Surrogate-model predictions

Within estimated r2SCAN+rVV10, tetragonal TiSb₂(101) with a trigonal PtTe₂(0001) overlayer is found to have a work of separation of 0.73 J m⁻².
cubic Rb₂Se(111) with a cubic NdS(100) overlayer was studied in estimated r2SCAN+rVV10 (remark: this method failed a lab check: work of separation), where its work of separation equals 0.31 J m⁻².
monoclinic Lu₂Si₂O₇(110) with a cubic YSe(100) overlayer was studied in estimated r2SCAN+rVV10 (remark: this method failed a lab check: work of separation), where its work of separation equals 0.81 J m⁻².
tetragonal SnO(001) with a hexagonal PtSn(101̄0) overlayer was studied in estimated r2SCAN+rVV10 (remark: this method failed a lab check: work of separation), where its work of separation equals 0.44 J m⁻².
Within estimated r2SCAN+rVV10, orthorhombic Cs₂P₃(111) with a trigonal CuScS₂(112̄0) overlayer is found to have a work of separation of 0.54 J m⁻².
cubic BaMoO₃(110) with an orthorhombic Cr₃C₂(101) overlayer was studied in estimated r2SCAN+rVV10, where its work of separation equals 2.49 J m⁻².
Within estimated r2SCAN+rVV10, Fm-3m Th(110) on Pnma NiGe(001) is found to have a work of separation of 3.04 J m⁻².
P63mc Ru7B3(10-10) on I-42d CuBSe2(110) was studied in estimated r2SCAN+rVV10 (remark: this method failed a lab check: work of separation), where its work of separation equals 2.33 J m⁻².
Pmc21 ScAlN2(010) [wurtzite (10-10)] on Cmc21 BaMgF4(010) was studied in estimated r2SCAN+rVV10, where its work of separation equals 0.93 J m⁻².
monoclinic BaBiO₃(101̄) with a cubic Cu(110) overlayer was studied in estimated r2SCAN+rVV10 (remark: this method failed a lab check: work of separation), where its work of separation equals 2.08 J m⁻².
Within estimated r2SCAN+rVV10, Cr(110) on B-ended AlB2(0001) (aluminium diboride structure) (remark: this method has passed no lab check, and failed one on pairs that react) is found to have a work of separation of 4.79 J m⁻².
Within estimated r2SCAN+rVV10, a film of CuAu(101) on diamond-structured C(110) (remark: this method failed its lab check) is found to have a work of separation of 2.49 J m⁻².
R-3 MnTiO3(01-12) on Cmc21 Zn2PN3(100) was studied in estimated r2SCAN+rVV10, where its work of separation equals 2.19 J m⁻².
tetragonal SnO₂(110) with a hexagonal YbSi₂(112̄0) overlayer was studied in estimated r2SCAN+rVV10 (remark: this method failed a lab check: work of separation), where its work of separation equals 1.75 J m⁻².
Within estimated r2SCAN+rVV10, cubic K₂SiF₆(111) with a rhombohedral NaBiO₃(0001) overlayer is found to have a work of separation of 0.6 J m⁻².
a film of Nb(110) on 4H-structured SiC(112̄0) was studied in estimated r2SCAN+rVV10 (remark: this method failed its lab check), where its work of separation equals 4.05 J m⁻².
hexagonal Cd(101̄1) with a tetragonal Gd₂BiO₂(101) overlayer was studied in estimated r2SCAN+rVV10, where its work of separation equals 0.78 J m⁻².
P63/mmc InGaO3(0001) on Fm-3m ThO2(111) was studied in estimated r2SCAN+rVV10, where its work of separation equals 1.38 J m⁻².
Within estimated r2SCAN+rVV10, R-3c TeO3(01-12) on P63/mmc GaS(0001) is found to have a work of separation of 0.46 J m⁻².
orthorhombic FeAl₃Si₂(001) with a cubic Au(111) overlayer was studied in estimated r2SCAN+rVV10, where its work of separation equals 3.19 J m⁻².
orthorhombic BaI₂(001) with a hexagonal Mg(101̄0) overlayer was studied in estimated r2SCAN+rVV10 (remark: this method failed a lab check: work of separation), where its work of separation equals 0.35 J m⁻².
Within estimated r2SCAN+rVV10, Fdd2 PtF4(010) on P63/mmc GaS(0001) is found to have a work of separation of 0.34 J m⁻².
Within estimated r2SCAN+rVV10, TiSi₂(010) (Cmcm) with a hexagonal Mn₅Ge₃(101̄0) overlayer is found to have a work of separation of 2.73 J m⁻².
Within estimated r2SCAN+rVV10, rhombohedral Zr₃O(0001) with a hexagonal Co(0001) overlayer is found to have a work of separation of 4.72 J m⁻².
P63/mmc Re(0001) on P6/mmm AlB2(0001) was studied in estimated r2SCAN+rVV10, where its work of separation equals 4.35 J m⁻².
trigonal BaMg₂P₂(0001) with a cubic Cu(110) overlayer was studied in estimated r2SCAN+rVV10 (remark: this method failed a lab check: work of separation), where its work of separation equals 1.71 J m⁻².
cubic Mo(100) with an orthorhombic ZrSi(111) overlayer was studied in estimated r2SCAN+rVV10, where its work of separation equals 4.05 J m⁻².
Within estimated r2SCAN+rVV10, a film of CoAl(110) on V-terminated V₃Si(111) (remark: this method has passed no lab check, and failed one on pairs that react) is found to have a work of separation of 3.98 J m⁻².
C2/m NbAs2(001) on I4/mmm MoSi2(110) was studied in estimated r2SCAN+rVV10, where its work of separation equals 3.05 J m⁻².
cubic TiN(100) with a rhombohedral Sb(0001) overlayer was studied in estimated r2SCAN+rVV10, where its work of separation equals 0.67 J m⁻².
Within estimated r2SCAN+rVV10, Im-3m W(100) on Pbcn W2C(111) is found to have a work of separation of 5.71 J m⁻².
cubic Cu₃TaS₄(100) with a tetragonal FeNi(001) overlayer was studied in estimated r2SCAN+rVV10 (remark: this method failed a lab check: work of separation), where its work of separation equals 1.73 J m⁻².